Machine-learning estimates, not calculations

Within ML-predicted HSE06, Li at a site normally held by Hf next to the N_O substitutional defect in polar orthorhombic HfO2 (remark: shallow levels aren't counted) is found to have a transition level above valence band (-3/-4) of 2.89 eV.